Machine-learning estimates, not calculations

Task: estimate the surrogate hybrid DFT (HSE06) result for Be on Hf's site next to S on O's site in monoclinic HfO2 (space group P21/c).
Answer: binding energy (positive if they attract) (Be_Hf(-2) + S_O(+4) → Be_Hf–S_O(+2)) 5.31 eV